Learned estimates of DFT results for real and hypothetical materials

* Zn2Be11S12 (C2/c): ML-r2SCAN+rVV10 and r2SCAN ν of the strongest IR band 532 cm-1
* P63/mmc PdTe(10-10) on F-43m ZnSe(100): ML-r2SCAN+rVV10 with HSE06 band edges (remark: this method failed a lab check) EF − Ev at the interface 0.80 eV
* Ag5 Al2 Pt2 Sr2 Zn7 (Pm, No. 6): ML-r²SCAN lowest bulk plasmon energy 10.6 eV
* Gd1 H1 O1 S1 (P2₁/m, No. 11): ML-r²SCAN elastic stiffness constant C66 34.2 GPa